# Properties predicted by machine learning (not first-principles results)

With ML-r²SCAN with HSE06's shift, we obtain for amorphous Si₃₂.₁Sr₁₁.₃Al₁.₈O₈.₂N₄₆.₆ (remark: a learned potential made the glass; this method failed a lab check) a predicted Tauc band gap of 4.24 eV.
Calculations on amorphous Si50Ni44Ta6 oxynitride with 34% N with ML-r²SCAN with HSE06's shift (remark: a learned potential made the glass; this method failed a lab check) yield a predicted Tauc band gap of 3.88 eV.
Calculations on amorphous Nb56Hf44 oxynitride with 5% N with ML-r²SCAN with HSE06's shift (remark: a learned potential made the glass; this method failed a lab check) yield a predicted Tauc band gap of 3.94 eV.
Calculations on amorphous Hf₂₂.₄Zr₇.₉Lu₆.₃Si₂.₈O₃₀.₉N₂₉.₇ with ML-r²SCAN with HSE06's shift (remark: a learned potential made the glass; this method failed a lab check) yield a predicted Tauc band gap of 3.25 eV.
With ML-r²SCAN with HSE06's shift, we obtain for amorphous Se-Zr-Sb (18 at.% Zr and 6 at.% Sb, balance Se) (remark: a learned potential made the glass; this method failed a lab check) a predicted Tauc band gap of 1.46 eV.
Calculations on amorphous Si₂₁Ca₇.₈Zr₆.₂B₃.₉O₄₇.₇N₁₃.₅ with ML-r²SCAN with HSE06's shift (remark: a learned potential made the glass; this method failed a lab check) yield a predicted Tauc band gap of 4.49 eV.
With ML-r²SCAN with HSE06's shift, we obtain for amorphous Te-Ti-In (21 at.% Ti and 11 at.% In, balance Te) (remark: a learned potential made the glass; this method failed a lab check) a predicted Tauc band gap of 0.95 eV.
With ML-r²SCAN with HSE06's shift, we obtain for amorphous La55Zr22Nb16Fe7 oxide (remark: a learned potential made the glass; this method failed a lab check) a predicted Tauc band gap of 4.56 eV.